crystal & symmetry & theory & electron effective mass [electron masses] \\
\hline
C7H7ClS2 & Cc & ML-r²SCAN+rVV10 & 4.8 \\
C10H17NO3S & P-1 & ML-r²SCAN+rVV10 & 7.4 \\
TaOF3 (tantalum oxide trifluoride) & P213 & ML-r²SCAN+rVV10 & 5.6 \\
KNp2SbS8 & Cm & ML-r²SCAN+rVV10 & 8.0 \\
TiCu4Si2GeO12 & Pmmn & ML-r²SCAN+U & 13.8 \\
Tl2Cu2TiS4 & P42/mcm & ML-DFT (r2SCAN) & 0.91 \\
Mg3TeSe2 & Cmc21 & ML-DFT (r2SCAN) & 0.216 \\
Na3AsPtSe2S & P21 & ML-DFT (r2SCAN) & 0.55 \\
S2NBr8 & P-1 & ML-r²SCAN+U+rVV10 & 3.6 \\
caoxite (CaC2O4·3H2O) & - & ML-r²SCAN+rVV10 & 8.5 \\
Ra2La2Al2TlO6F6 & P21 & ML-DFT (r2SCAN) & 3.1 \\
SiBS6O18 & Imm2 & ML-DFT (r2SCAN) & 20.7 \\
HfAg2B8O15 & P-1 & ML-DFT (r2SCAN) & 0.79 \\
NaCl·2H2O & P21/c & ML-r²SCAN+rVV10 & 0.49 \\
Y2Ag2US6 & C2/m & ML-DFT (r2SCAN) & 8.1 \\
AgSbCl6 & C2/m & ML-r²SCAN+rVV10 & 1.02 \\